interface between a-Hf0.8Mg0.2O1.1N0.47 and InAs by ML-r2SCAN with hybrid band edges (remark: a learned potential made the glass; this method failed a lab check) => conduction band offset (CBO, barrier for electrons) 2.80 eV
interface between a-Zr0.9Hf0.1O1.71N0.19 and InAs by ML-r2SCAN with hybrid band edges (remark: a learned potential made the glass; this method failed a lab check) => conduction band offset (CBO, barrier for electrons) 2.63 eV